Estimated by a model fitted to DFT

{"formula": "film of hexagonal Hf5Al3N(0001) on cubic BeTe(111)A", "xc": "ML-r2SCAN+rVV10", "remark": "this method failed a lab check: work of separation", "ideal work of separation [J m⁻²]": 2.45}
{"formula": "film of cubic YIr2(110) on orthorhombic Zn2SnO4(010) [spinel (110)]", "xc": "ML-r2SCAN+rVV10", "remark": "this method failed a lab check: work of separation", "ideal work of separation [J m⁻²]": 3.72}
{"formula": "film of orthorhombic LaLuO3(001) on cubic ScF3(110)", "xc": "ML-r2SCAN+rVV10", "ideal work of separation [J m⁻²]": 1.99}
{"formula": "Cm InGa3N4(010) [wurtzite (11-20)] on Pnma CaTiO3(010)", "xc": "ML-r2SCAN+rVV10", "ideal work of separation [J m⁻²]": 2.35}
{"formula": "film of tetragonal Ta3B2(110) on hexagonal Pd2Si(0001)", "xc": "ML-r2SCAN+rVV10", "ideal work of separation [J m⁻²]": 3.95}
{"formula": "P6/mmm YB2(10-11) on P4/mcc NbTe4(110)", "xc": "ML-r2SCAN+rVV10", "ideal work of separation [J m⁻²]": 1.73}
{"formula": "film of orthorhombic NiSi(111) on rhombohedral CaGa2As2(10-14)", "xc": "ML-r2SCAN+rVV10", "remark": "this method failed a lab check: work of separation", "ideal work of separation [J m⁻²]": 1.73}
{"formula": "Fm-3m InTe(111) on P4/nmm SnO(001)", "xc": "ML-r2SCAN+rVV10", "remark": "this method failed a lab check: work of separation", "ideal work of separation [J m⁻²]": 0.44}
{"formula": "film of cubic NdCd(110) on cubic Co2MnGe(110)", "xc": "ML-r2SCAN+rVV10", "ideal work of separation [J m⁻²]": 3.11}
{"formula": "film of tetragonal V5Si3(101) on orthorhombic CaTi2O4(010)", "xc": "ML-r2SCAN+rVV10", "ideal work of separation [J m⁻²]": 2.37}
{"formula": "film of hexagonal TaSi2(10-10) on cubic Fe3Si(110)", "xc": "ML-r2SCAN+rVV10", "ideal work of separation [J m⁻²]": 3.62}
{"formula": "Pm-3m Fe4N(111) on Pm-3m HfIr3(111)", "xc": "ML-r2SCAN+rVV10", "ideal work of separation [J m⁻²]": 5.32}
{"formula": "film of cubic Li(100) on cubic Gd2Ti2O7(100)", "xc": "ML-r2SCAN+rVV10", "remark": "this method failed a lab check: work of separation", "ideal work of separation [J m⁻²]": 1.93}
{"formula": "film of hexagonal Co(10-11) on rhombohedral Ni3C(11-23)", "xc": "ML-r2SCAN+rVV10", "ideal work of separation [J m⁻²]": 4.28}
{"formula": "film of orthorhombic W2C(010) on orthorhombic PtF4(010)", "xc": "ML-r2SCAN+rVV10", "remark": "this method failed a lab check: work of separation", "ideal work of separation [J m⁻²]": 5.07}
{"formula": "film of monoclinic LaNbO4(110) on trigonal SnSe2(0001)", "xc": "ML-r2SCAN+rVV10", "ideal work of separation [J m⁻²]": 0.41}